compound, symmetry, system, method, remark, result
Ca5PoTe3S4, Pnma, -, ML-GW (G0W0@r²SCAN), -, estimated band gap 2.00 eV
(331)-oriented cubic Co2VTi3 surface, Fd-3m, -, ML-DFT (r2SCAN), -, vacuum work function 3.84 eV
monoclinic MoNb2TiO10, P2_1/m, -, ML-hybrid DFT (HSE06), -, ε_∞ 4.76
orthorhombic palladium diselenide (001) on a tetragonal titanium aluminide (001) substrate, -, -, ML-r²SCAN+rVV10, this method failed a lab check, ideal work of separation (W_sep) 3.69 J m⁻²
monoclinic PaCu2K2Se4, C2/m, -, ML-r²SCAN+rVV10, -, effective mass of electrons 4.4 m_e
monoclinic Cu3Mg3Y2O12, P2_1, -, ML-DFT (r2SCAN), -, heat of formation -2.06 eV/atom
cubic beryllium selenide (110) on a hexagonal aluminum nitride (10-10) substrate, -, -, ML-r²SCAN+rVV10, this method failed a lab check, ideal work of separation (W_sep) 1.17 J m⁻²
a-Al0.9Ca0.1O1.45 in contact with SiGe, -, -, ML-r²SCAN with hybrid band edges, a learned potential made the glass; this method failed a lab check, ΔE_c (barrier for electrons) 2.11 eV
hexagonal Nb3Se4(11-20) deposited on orthorhombic calcium metaborate (101), -, -, ML-r²SCAN+rVV10 with HSE06 band edges, this method failed a lab check, electron injection barrier 3.09 eV
hexagonal Au3Pd2Mg3La2Ca2, P6/mmm, -, ML-DFT (r2SCAN), -, ρ(300 K) 39.4 μΩ-cm
orthorhombic ordered Hg0.5Zn0.5Se, Ibam, -, ML-r²SCAN+rVV10, -, "isotopically pure average lattice thermal conductivity at room temperature (r2SCAN, BTE) 0.97 W/m·K"
tantalum carbide (100)/1L molybdenum disulfide junction, -, -, ML-r²SCAN+rVV10, -, unrelaxed work of separation W_sep 0.79 J m⁻²
tetragonal CdLi2SiTe4, I-4, "V_Te×, Te-rich", ML-r²SCAN+rVV10, -, ΔE_f 2.29 eV
Hf on c-BN(110), -, -, ML-DFT (r2SCAN), -, interface energy per unit area 1.33 J m⁻²
monoclinic V2HfO5, C2, -, ML-hybrid DFT (HSE06), -, ε_∞ 4.66
(221)-oriented cubic Al2IrLi surface, Fm-3m, -, ML-DFT (r2SCAN), -, vacuum work function 3.86 eV
enargite-type copper selenophosphate (010) deposited on tetragonal strontium orthotitanate (110), -, -, ML-r²SCAN+rVV10 with HSE06 band edges, -, valence band offset of Cu3PSe4 with respect to Sr2TiO4 2.10 eV
triclinic Al3In2As3S3, P1, at 300 K, ML-r²SCAN+rVV10, -, monoisotopic lattice thermal conductivity 8.3 W/m·K
potassium(110) on calcium titanate (001), -, -, ML-r²SCAN+rVV10, this method failed a lab check, separation work 0.70 J m⁻²
monoclinic Mn4H12Br4PtS2, P2_1/c, -, ML-r²SCAN+rVV10, -, estimated band gap 1.90 eV
triclinic MoBa16Te7O40, P-1, -, ML-r²SCANh, -, heat of formation -2.32 eV/atom
tetragonal ZrSr2Ge4O12, P4/nbm, -, ML-DFT (r2SCAN), -, modulus of elasticity in shear 54 GPa
Mn7CrOs2O13, P-4m2, "neutral O vacancy, O-rich", ML-r²SCAN+U, -, ΔE_f 3.95 eV
"cubic hafnium oxide (111) on an orthorhombic thallium fluoride (100) substrate, fit 2", -, -, ML-r²SCAN+rVV10, this method failed a lab check, ideal work of separation (W_sep) 0.36 J m⁻²